Machine-learning estimates, not calculations

MgCO₃(10-14)/MgTe(10-10) interface by ML-predicted r2SCAN+rVV10 => work of separation 0.6 J/m²
MgAl₂O₄(100)/CaS(100) interface by ML-predicted r2SCAN+rVV10 => work of separation 1.5 J/m²
Ia-3d Y3Al5O12(100) on Pnnm CaCl2(010) by ML-predicted r2SCAN+rVV10 => work of separation 0.7 J/m²
LiF(100)/InGaAs₂(112) [zincblende (110)] interface by ML-predicted r2SCAN+rVV10 => work of separation 0.2 J/m²
HfSi(110)/Cu₂ZnGeS₄(001) interface by ML-predicted r2SCAN+rVV10 (remark: this method failed a lab check: work of separation) => work of separation 1.3 J/m²
Cs(111)/Bi₂Te₂Se(0001) interface by ML-predicted r2SCAN+rVV10 (remark: this method failed a lab check: work of separation) => work of separation 0.6 J/m²
Cu₃Au(111) bonded to Ti-terminated Ti₃SiC₂(0001) (312 MAX type) by ML-predicted r2SCAN+rVV10 (remark: this method has passed no lab check, and failed one on pairs that react) => work of separation 4.1 J/m²
Na(110) bonded to VN(001) (rock salt type) by ML-predicted r2SCAN+rVV10 (remark: this method has passed no lab check, and failed one on pairs that react) => work of separation 0.9 J/m²
Sn(100)/CoAl₂O₄(111) interface by ML-predicted r2SCAN+rVV10 (remark: this method failed a lab check: work of separation) => work of separation 1 J/m²
Cr₃C(001)/ScAlN₂(010) [wurtzite (10-10)] interface by ML-predicted r2SCAN+rVV10 (remark: this method failed a lab check: work of separation) => work of separation 3.8 J/m²
TiAl(001)/Hf₃Te₂(001) interface by ML-predicted r2SCAN+rVV10 => work of separation 1.8 J/m²
Pnma SrCaSi(001) on C2/c NdNbO4(22-1) by ML-predicted r2SCAN+rVV10 => work of separation 1.3 J/m²
Pb(111) on N-ended MoN(11−20) (δ-MoN structure) by ML-predicted r2SCAN+rVV10 (remark: this method has passed no lab check, and failed one on pairs that react) => work of separation 0.8 J/m²
TiAl(101)/KPrS₂(0001) interface by ML-predicted r2SCAN+rVV10 (remark: this method failed a lab check: work of separation) => work of separation 0.4 J/m²
V₂C(111)/TiAlN₂(001) [rock salt (100)] interface by ML-predicted r2SCAN+rVV10 => work of separation 4 J/m²
Fm-3m Pt(111) on Pm-3m MgAg(111) by ML-predicted r2SCAN+rVV10 => work of separation 3.2 J/m²